Machine-learning estimates for real and hypothetical materials

At the ML-r2SCAN level, the CaSi–CdSe(0001) interface shows an energy per unit interface area of -1.9 J/m^2.